Estimated by a model fitted to DFT

Nb$_{3}$Ge (100) [Pm$\bar{3}$n] on a FeS$_{2}$ (100) [Pa$\bar{3}$] substrate | surrogate r2SCAN+rVV10 (remark: this method failed a lab check: work of separation) | work of separation 3.5 J/m²
VN (100) [Fm$\bar{3}$m] on a ScSi (010) [Cmcm] substrate | surrogate r2SCAN+rVV10 | work of separation 2.1 J/m²